Approximate values from a learned model for possibly hypothetical materials (not simulated directly):

ML-r2SCAN run on Ca₅MgGa₄ in P4/mmm finished: plasma frequency along the direction where it is lowest = 4.83 eV
ML-r2SCAN run on Ru2PtIn2 in C2/m finished: Poisson ratio = 0.337
ML-HSE06 run on CaYAlSiO₆(010) surface in Pc, from the bulk band edges finished: electron affinity (EA) = 0.50 eV
ML-r2SCAN run on Y(H₂PO₄)₃ in R3c finished: absolute value of the hydrostatic piezoelectric charge coefficient = 3.46 pC/N
ML-r²SCAN+rVV10 run on AgSbSe in C2/m finished: average sound velocity = 1.48 km s⁻¹
ML-r2SCAN run on BaNb2O6 in C222 finished: density-of-states mass of conduction electrons = 1.76 m_0
ML-r2SCAN run on Ba2Mo3O8 in R3m finished: cohesive energy (E_coh) = 5.81 eV atom⁻¹
ML-r2SCAN run on Pt₃Zn₂Al in Pm finished: L* (CIELAB colour) = 79.3
ML-r2SCAN run on MgTiZn₂In in Amm2 finished: interband part of Im ε(ω) at a photon energy of 1 eV = 32.7
ML-r2SCAN run on Ba₃H₂Si₂ in Immm finished: mass-specific isochoric heat capacity at 298 K = 0.301 J/g·K
ML-r2SCAN run on YNiRh in P-62m finished: ρ0λ along the best axis = 16.4 ×10⁻¹⁶ Ω m²
ML-r2SCAN run on UV₄P₂ in P4₂/mnm finished: electronic density of states at the Fermi level N(EF) = 0.78 per eV per atom